Estimates for ideal, clean interfaces

{"formula": "trigonal La2O3 (01-11)/tetragonal TbPO4 (100)", "xc": "ML-estimated r²SCAN+rVV10", "work of separation [J m-2]": 1.14}
{"formula": "rhombohedral Bi3Se4 (0001)/hexagonal Re (10-10)", "xc": "ML-estimated r²SCAN+rVV10", "work of separation [J m-2]": 2.73}
{"formula": "cubic Cr (110)/cubic LaPd3 (100)", "xc": "ML-estimated r²SCAN+rVV10", "work of separation [J m-2]": 3.9}
{"formula": "cubic ZrRu (110)/cubic CsF (100)", "xc": "ML-estimated r²SCAN+rVV10", "remark": "this method failed a lab check: work of separation", "work of separation [J m-2]": 0.8}
{"formula": "cubic ScAl3 (100)/cubic Pd13Te3 (100)", "xc": "ML-estimated r²SCAN+rVV10", "work of separation [J m-2]": 4.28}
{"formula": "cubic Cu (111)/tetragonal ZrSiSe (001)", "xc": "ML-estimated r²SCAN+rVV10", "work of separation [J m-2]": 1.04}
{"formula": "cubic HoMg (100)/rhombohedral KErS2 (10-11)", "xc": "ML-estimated r²SCAN+rVV10", "remark": "this method failed a lab check: work of separation", "work of separation [J m-2]": 1.02}
{"formula": "cubic VTc (111)/tetragonal La2BiO2 (101)", "xc": "ML-estimated r²SCAN+rVV10", "work of separation [J m-2]": 2.56}
{"formula": "cubic CdSe (100)/rhombohedral ZnTiO3 (0001)", "xc": "ML-estimated r²SCAN+rVV10", "work of separation [J m-2]": 0.76}
{"formula": "orthorhombic V3B4 (001)/tetragonal Ta2B (001)", "xc": "ML-estimated r²SCAN+rVV10", "work of separation [J m-2]": 6.16}
{"formula": "tetragonal Sn (101)/hexagonal Ti3Al (0001)", "xc": "ML-estimated r²SCAN+rVV10", "work of separation [J m-2]": 2.78}
{"formula": "hexagonal CoSn (10-10)/hexagonal CdSe (10-10)", "xc": "ML-estimated r²SCAN+rVV10", "remark": "this method failed a lab check: work of separation", "work of separation [J m-2]": 1.04}
{"formula": "orthorhombic MoO3 (100)/cubic Mg2Si (110)", "xc": "ML-estimated r²SCAN+rVV10", "work of separation [J m-2]": 2.11}
{"formula": "Fd-3m NdMg2(110) on Im-3m W(110)", "xc": "ML-estimated r²SCAN+rVV10", "work of separation [J m-2]": 3.13}
{"formula": "monoclinic ScAl3N4 (010) [wurtzite (11-20)]/tetragonal BaCu2O2 (100)", "xc": "ML-estimated r²SCAN+rVV10", "work of separation [J m-2]": 2.15}
{"formula": "TiO2 (110) (P4_2/mnm)/tetragonal AgInSe2 (101)", "xc": "ML-estimated r²SCAN+rVV10", "work of separation [J m-2]": 0.59}
{"formula": "Rh(111) on ZrC(001) (rock salt structure)", "xc": "ML-estimated r²SCAN+rVV10", "remark": "this method has passed no lab check, and failed one on pairs that react", "work of separation [J m-2]": 3.66}
{"formula": "cubic Ir3Ge7 (100)/cubic ScSe (100)", "xc": "ML-estimated r²SCAN+rVV10", "work of separation [J m-2]": 1.73}
{"formula": "Pb(001) on LaGaO3(100) (orthorhombic perovskite structure)", "xc": "ML-estimated r²SCAN+rVV10", "remark": "this method failed a lab check: a work of adhesion's change between two substrates", "work of separation [J m-2]": 0.57}
{"formula": "hexagonal Ti (10-10)/cubic Co2FeGa (100)", "xc": "ML-estimated r²SCAN+rVV10", "work of separation [J m-2]": 4.82}
{"formula": "P63/mmc Hf(10-10) on Pm-3m AuZn(110)", "xc": "ML-estimated r²SCAN+rVV10", "work of separation [J m-2]": 3.47}
{"formula": "monoclinic ZrTe3 (001)/tetragonal W2B (001)", "xc": "ML-estimated r²SCAN+rVV10", "work of separation [J m-2]": 2.45}
{"formula": "rhombohedral CaSnO3 (01-12)/trigonal HfS2 (0001)", "xc": "ML-estimated r²SCAN+rVV10", "work of separation [J m-2]": 0.37}
{"formula": "tetragonal V5Si3 (101)/hexagonal Ti3SiC2 (0001)", "xc": "ML-estimated r²SCAN+rVV10", "work of separation [J m-2]": 4.3}
{"formula": "tetragonal AgAlSe2 (101)/cubic InP (110)", "xc": "ML-estimated r²SCAN+rVV10", "work of separation [J m-2]": 0.6}
{"formula": "cubic Ni (110)/SnSe (100) (Pnma)", "xc": "ML-estimated r²SCAN+rVV10", "remark": "this method failed a lab check: work of separation", "work of separation [J m-2]": 2.07}
{"formula": "rhombohedral Ni3S2 (10-11)/cubic Au (110)", "xc": "ML-estimated r²SCAN+rVV10", "work of separation [J m-2]": 1.55}
{"formula": "hexagonal Ti (10-10)/tetragonal W5Si3 (110)", "xc": "ML-estimated r²SCAN+rVV10", "work of separation [J m-2]": 4.85}
{"formula": "cubic HfMo2 (111)/cubic Pd13Te3 (111)", "xc": "ML-estimated r²SCAN+rVV10", "work of separation [J m-2]": 5}
{"formula": "tetragonal CuAlS2 (110)/cubic AlSb (110)", "xc": "ML-estimated r²SCAN+rVV10", "work of separation [J m-2]": 0.5}
{"formula": "Na (110) bonded to monazite-structured LaPO4 (010)", "xc": "ML-estimated r²SCAN+rVV10", "remark": "this method failed a lab check: a work of adhesion's change between two substrates", "work of separation [J m-2]": 0.49}
{"formula": "cubic Rh (100)/tetragonal MnPt (001)", "xc": "ML-estimated r²SCAN+rVV10", "work of separation [J m-2]": 5.08}